zinc orthotitanate (Zn2TiO4) in No. 139, (110) facet, from the bulk band edges | ML-r2SCAN | ionization potential (IP) 6.33 eV
KAgTeS3 in P21/c, (100) surface, from the bulk band edges | ML-HSE06 | ionization potential (IP) 5.60 eV
(100)-oriented ordered Hf0.5Zr0.5SnO4 surface in No. 126, from the bulk band edges | ML-r2SCAN | ionization potential (IP) 8.06 eV
(110)-oriented Ba2WO5 surface in No. 5, from the bulk band edges | ML-r2SCAN | ionization potential (IP) 4.74 eV
(021)-oriented AgZnInTe3 surface in No. 20, from the bulk band edges | ML-HSE06 | ionization potential (IP) 5.47 eV
AgCaMn2(HPO4)2(PO4) in No. 15, (010) facet, from the bulk band edges | ML-r2SCAN+U | ionization potential (IP) 5.88 eV
(001)-oriented Li2RuCl6 surface in No. 12, from the bulk band edges | ML-r2SCAN+rVV10 | ionization potential (IP) 6.82 eV
WO3 in P6/mmm, (10-10) surface, from the bulk band edges | ML-HSE06 | ionization potential (IP) 9.11 eV